Q: What does ML-r2SCAN+rVV10 with HSE06 band edges give for Sc(0001) on top of corundum-structured Al2O3(01−12)?
A: The φBn is 3.0 eV.

Q: What does ML-r2SCAN+rVV10 with HSE06 band edges give for Rh(001) on top of LiGaO2(010)?
A: The φBn is 1.9 eV.

Task: estimate the ML-r2SCAN+rVV10 with HSE06 band edges result for Ag(001) on top of SrMoO4(001).
Answer: φBn 0.8 eV

Q: What does ML-r2SCAN+rVV10 with HSE06 band edges give for Os(0001) on Hf-ended SrHfO3(101) (orthorhombic perovskite structure)?
A: The φBn is 2.9 eV.

Q: What does ML-r2SCAN+rVV10 with HSE06 band edges give for Al(001) on LiCl(001) (rock salt structure)?
A: The φBn is 4.1 eV.

Task: estimate the ML-r2SCAN+rVV10 with HSE06 band edges result for Sc(0001) on top of α-cristobalite-structured SiO2(101).
Answer: φBn 2.5 eV

Q: What does ML-r2SCAN+rVV10 with HSE06 band edges give for TiN(001) on top of PbO(001)?
A: The φBn is 0.0 eV.

Task: estimate the ML-r2SCAN+rVV10 with HSE06 band edges result for Rh(001) on top of GaPO4(01−12).
Answer: φBn 2.7 eV